Machine-learning estimates

- beryllium scandium titanium oxide BeSc₂TiO₆ in Pnma: ML-r2SCAN shifted to the HSE06 gap refractive index at long wavelengths 2.05
- Cs₂Pb₂Ge₂Se₇ in P3̄m1: ML-r2SCAN shifted to the HSE06 gap refractive index at long wavelengths 2.63